Machine-learning estimates, not calculations

At the ML-predicted HSE06 level, a defect pair of W on the Hf site and Li in an interstitial position (W_Hf–Li_i) in baddeleyite-type hafnium dioxide (remark: shallow levels aren't counted) shows a (+3/+2) CTL above the VBM of 2.63 eV.